Learned estimates of DFT results for materials that may not exist.

According to ML-r²SCAN+rVV10 with HSE06 band edges, VS2/ML Bi2Te3 (remark: this method failed a lab check) has an electron barrier of 0.26 eV.
At the ML-r²SCAN+rVV10 with HSE06 band edges level, Al(100)/ML SnO (remark: this method failed a lab check) shows an electron barrier of 1.65 eV.
According to ML-r²SCAN+rVV10 with HSE06 band edges, Ag(100)/ML ZrSe2 (remark: this method failed a lab check) has an electron barrier of 0.23 eV.
At the ML-r²SCAN+rVV10 with HSE06 band edges level, ZrSiSe/ML InSe (remark: this method failed a lab check) shows an electron barrier of 0.83 eV.